## AgScO2(0001)/ScTaO4(010) heterojunction
ML-r²SCAN+rVV10 with HSE06 band edges results
valence-band offset (film minus the substrate): 3.59 eV

## Te2SO7(010)/AlAs(110) heterojunction
ML-r²SCAN+rVV10 with HSE06 band edges results
valence-band offset (film minus the substrate): -3.84 eV